Task: estimate the ML-DD-RSH-CAM result for sulfur incorporated on the selenium sublattice (SSe) in La₂CuGaSe₅ in Cmc2₁ (remark: further charges may be stable).
Answer: transition level above valence band (0/-1) 1.77 eV